Surrogate-model predictions

HfO2 [Pca21], Cu interstitial and the C_i defect side by side by ML-estimated HSE06 (remark: shallow levels aren't counted) => position of the +5/+1 level above the VBM 2.95 eV
4H-SiC, 1NN complex of an interstitial O atom with interstitial Ni by surrogate HSE06 (remark: shallow levels aren't counted) => thermodynamic charge transition level (0/-2) from the valence band 2.72 eV